formula & theory & remark & electron barrier [eV] \\
\hline
MoP on AlGaN2(10-10) & ML-r2SCAN with HSE06 band edges & this method failed a lab check & 1.4 \\
VPt3 on AlP(110) & ML-r2SCAN with HSE06 band edges & this method failed a lab check & 0.8 \\
TiPdGe/AlN(0001) Schottky contact & ML-r2SCAN with HSE06 band edges & this method failed a lab check & 2.8 \\
YRh/β-Ga2O3(100) Schottky contact & ML-r2SCAN with HSE06 band edges & this method failed a lab check & 0.1 \\
RhO2/c-BN(110) Schottky contact & ML-r2SCAN with HSE06 band edges & this method failed a lab check & 4.6 \\
HfRh/diamond(110) Schottky contact & ML-r2SCAN with HSE06 band edges & this method failed a lab check & 4.4 \\
Cr3Ga/GaN(000-1) Schottky contact & ML-r2SCAN with HSE06 band edges & this method failed a lab check & 1.0 \\
HfH2/Si(001) Schottky contact, with interfacial In & ML-r2SCAN with HSE06 band edges & this method failed a lab check & 0.3 \\
AgZn/AlAs(110) Schottky contact & ML-r2SCAN with HSE06 band edges & this method failed a lab check & 1.1 \\
AuCu3/6H-SiC(000-1) Schottky contact & ML-r2SCAN with HSE06 band edges & this method failed a lab check & 1.1 \\
YZn12/SiGe(001) Schottky contact & ML-r2SCAN with HSE06 band edges & this method failed a lab check & 0.5 \\
HfB2/F-terminated diamond(111) Schottky contact & ML-r2SCAN with HSE06 band edges & this method failed a lab check & 0.8 \\
Ti3Pd5/GaN(000-1) Schottky contact & ML-r2SCAN with HSE06 band edges & this method failed a lab check & 0.9 \\
ZrNi2Ga/c-BN(110) Schottky contact & ML-r2SCAN with HSE06 band edges & this method failed a lab check & 2.8 \\
Pt2Ga3 on AlGaN2(0001) & ML-r2SCAN with HSE06 band edges & this method failed a lab check & 1.8 \\
Hf5Si3/N-terminated diamond(001) Schottky contact & ML-r2SCAN with HSE06 band edges & this method failed a lab check & 3.4 \\
VPt2 on ZnO(000-1) & ML-r2SCAN with HSE06 band edges & this method failed a lab check & 0.2 \\
Nb3Sn/Si(110) Schottky contact & ML-r2SCAN with HSE06 band edges & this method failed a lab check & 0.3 \\
TiFe/Si(001) Schottky contact, with interfacial W & ML-r2SCAN with HSE06 band edges & this method failed a lab check & 0.4 \\
MgGa2/InAs(001) Schottky contact & ML-r2SCAN with HSE06 band edges & this method failed a lab check & -0.5 \\
Hf3Rh5/InAlAs2(001) Schottky contact & ML-r2SCAN with HSE06 band edges & this method failed a lab check & 0.6 \\
VCoSi/3C-SiC(001) Schottky contact & ML-r2SCAN with HSE06 band edges & this method failed a lab check & 0.4 \\
TaRu/CdTe(001) Schottky contact & ML-r2SCAN with HSE06 band edges & this method failed a lab check & 0.4 \\
WP2/GaAs(001) Schottky contact & ML-r2SCAN with HSE06 band edges & this method failed a lab check & 0.7 \\
HfNi2Si2/H-terminated diamond(110) Schottky contact & ML-r2SCAN with HSE06 band edges & this method failed a lab check & 4.9 \\
VAu2 on InAlP2(110) & ML-r2SCAN with HSE06 band edges & this method failed a lab check & 1.2 \\
ScSi on AlGaN2(000-1) & ML-r2SCAN with HSE06 band edges & this method failed a lab check & 1.7 \\
Ni3Sb/CdSe(10-10) Schottky contact & ML-r2SCAN with HSE06 band edges & this method failed a lab check & 0.0 \\
Nb3Te/ZnO(0001) Schottky contact & ML-r2SCAN with HSE06 band edges & this method failed a lab check & -0.6 \\
Ni2Si/AlGaN2(000-1) Schottky contact & ML-r2SCAN with HSE06 band edges & this method failed a lab check & 1.8 \\
AuAl2/AlN(000-1) Schottky contact & ML-r2SCAN with HSE06 band edges & this method failed a lab check & 2.4 \\
VP4 on AlGaN2(0001) & ML-r2SCAN with HSE06 band edges & this method failed a lab check & 1.4 \\